# A fitted model's guesses for real and hypothetical materials (not first-principles results)

formula	space group	theory	direct contribution to the absorption coefficient at 589 nm [per μm]
CsKCdF4	I4mm, #107	ML-r²SCAN shifted to the HSE06 gap	0.0